Predictions of a model fitted to DFT for real and hypothetical materials

compound	symmetry	method	distance to the next conduction band of its spin [eV]
MgMn₂Se₃	Immm	ML-DFT (r2SCAN)	0.2
F₆NiSn	R3̄	ML-r2SCAN+U	1.2
NiMn3Ti2(MoO4)6	P1	ML-r2SCAN+U	0.0
CNiO₅Sr₂	I4/m	ML-DFT (r2SCAN)	0.6